ML estimates for materials that may not exist:

With ML-r²SCAN, we obtain for Si-Al-Sc-O-N glass (cation ratio Si:Al:Sc = 65:23:12, N/(N+O) = 0.24) (remark: a learned potential made the glass) a formation energy of -2.5 eV per atom.